Machine-learning estimates, not calculations

## hexagonal SrAg5(11-21)/β-Ta2N(10-10) junction
ML-predicted r²SCAN+rVV10 results
work of interfacial separation: 2.5 J/m2